formula	symmetry	system	functional	ΔE for site exchange of a nearby atom pair [eV]
RhNb4S8	P63/mmc	Rh and Nb on each other's sites, charge: 0	ML-r2SCAN	2.39
PdIr₃	Pm3̄m, No. 221	Ir–Pd exchange defect, charge: 0	ML-r2SCAN	-0.01
ScMg₃	Pm3̄m, No. 221	Mg–Sc exchange defect, charge: 0	ML-r2SCAN	0.64
GeOs₂SiS₄	P1, No. 1	Ge–Os exchange defect, charge: 0	ML-r2SCAN+rVV10	2.78
SrFe₄O₇	P1, No. 1	Sr–Fe exchange defect, charge: 0	ML-r2SCAN+U	2.53
Cr₄ZnC₆	Cmmm, No. 65	Zn–Cr exchange defect, charge: 0	ML-r2SCAN	2.06
ZrTiPdAu	P4mm, No. 99	Au–Zr exchange defect, charge: 0	ML-r2SCAN	1.64
Gd2CaO4	C2/m	Gd and Ca on each other's sites, charge: 0	ML-r2SCAN	0.33
Sr₅In₅Si	P6̄m2, No. 187	In–Si exchange defect, charge: 0	ML-r2SCAN	0.49
Sc4PtZn2Al	R-3m	Al and Pt on each other's sites, charge: 0	ML-r2SCAN	0.09
BaAg₂Si₂	I4/mmm, No. 139	Ag–Si exchange defect, charge: 0	ML-r2SCAN	0.52
Eu₂(AsO₄)I	Pna2₁, No. 33	I–O exchange defect, charge: 0	ML-r2SCAN+U	3.94